Estimates, from a fitted model

For each compound: ML-estimated Debye temperature θ_D [kelvins]; ML-estimated formation enthalpy [eV/atom]
Sr2CuTe0.64W0.36O6 398, -2.28
Mo3Sb6.32Te0.68 283, -0.14
NaHgSb 136, -0.28
DyNi0.74Pb0.75Bi1.01 174, -0.61
BaSi6Al3Ni10 450, -0.55
La0.99Y0.01F3 358, -4.44
NbMn1.4Mg0.6 386, -0.09
BGe2Cd7 188, 0.06
SmSiIr 246, -1.04
NaZnBr3 148, -1.42
AlSn2Mo5 (I4/mcm) 399, -0.10
ErNi0.24Pd0.72Sb 279, -1.11
HfSnTl (F-43m) 197, -0.24
LaB2Co2N 499, -0.71
Zr2Ni0.9Fe0.1 227, -0.35
PSi4Se4N4Cl2F6 (C2/c) 211, -1.51